Rough figures, taken from calculations and perturbed at random.

Question: For interfacial Sc occupying Ga or In lattice sites in the In₀.₅Ga₀.₅P/GaAs(001) heterostructure (0.78×10¹⁴ per cm²), what is the change in the band offsets of In₀.₅Ga₀.₅P relative to GaAs in approximate r²SCAN? Answer: about 0.0 eV.
The approximate r²SCAN prediction for the change in the band offsets of In₀.₅Al₀.₅As relative to InP of the In₀.₅Al₀.₅As/InP(001) heterojunction with an interfacial Cl interstitial (1.43×10¹⁴ per cm²) (remark: a nearly equal site gives another shift) is about -0.05 eV.
Using approximate HSE06, we find that the change in the band offsets of InAs relative to GaSb for Cl as an interstitial at the interface of InAs on GaSb(001) (1.33×10¹⁴ per cm²) is 0.2 eV.
Turning to a substitutional Sn impurity (Ge or Si site) at the Si₀.₅Ge₀.₅-on-Si(001) interface (1.69×10¹⁴ per cm²) (remark: the alloy is an ordered stand-in), the approximate r²SCAN change in ΔEv and ΔEc (Si₀.₅Ge₀.₅ − Si) amounts to about 0.0 eV.
For Sc in place of Al or Ga at the interface of Al0.25Ga0.75N on GaN(0001) (0.95×10¹⁴ per cm²), approximate r²SCAN gives the change in the band offsets of Al₀.₂₅Ga₀.₇₅N relative to GaN as about 0.0 eV.
Using approximate HSE06, we find that the change in the band offsets of In₀.₅Al₀.₅As relative to In₀.₅Ga₀.₅As for O substituting for As at the In₀.₅Al₀.₅As/In₀.₅Ga₀.₅As(001) heterointerface (1.44×10¹⁴ per cm²) is 0.03 eV.
In the approximate HSE06 description of interfacial Mn occupying Ga or In lattice sites in the In₀.₂₅Ga₀.₇₅N/GaN(0001) heterostructure (2.85×10¹⁴ per cm²) (remark: a nearly equal site gives another shift), the change in the band offsets of In₀.₂₅Ga₀.₇₅N relative to GaN is 0.13 eV.
In approximate r²SCAN, the change in ΔEv and ΔEc (Si₀.₅Ge₀.₅ − Si) associated with C in place of Ge or Si at the interface of Si0.5Ge0.5 on Si(111) (1.95×10¹⁴ per cm²) (remark: the alloy is an ordered stand-in) is -0.1 eV.
For the Ge/Si(110) heterostructure with an interfacial Ge or Si atom replaced by Sn (1.59×10¹⁴ per cm²), approximate r²SCAN gives the band offset shift (Ge − Si) as 0.0 eV.
The entry for interfacial N occupying As or P lattice sites in the In₀.₅Al₀.₅As/InP(001) heterostructure (1.43×10¹⁴ per cm²) records the approximate HSE06 change in the band offsets of In₀.₅Al₀.₅As relative to InP as about 0.0 eV.
The change in the band offsets of In₀.₅Al₀.₅P relative to In₀.₅Ga₀.₅P that approximate r²SCAN assigns to O substituting for P at the In₀.₅Al₀.₅P/In₀.₅Ga₀.₅P(001) heterointerface (1.55×10¹⁴ per cm²) is 0.0 eV.
Approximate r²SCAN puts the change in the band offsets of AlN relative to GaN for interfacial Fe occupying Al or Ga lattice sites in the AlN/GaN(0001) heterostructure (2.85×10¹⁴ per cm²) at about -0.06 eV.
In approximate r²SCAN, the change in the band offsets of In₀.₅Al₀.₅As relative to In₀.₅Ga₀.₅As associated with Bi substituting for As at the In₀.₅Al₀.₅As/In₀.₅Ga₀.₅As(001) heterointerface (0.72×10¹⁴ per cm²) is 0.01 eV.
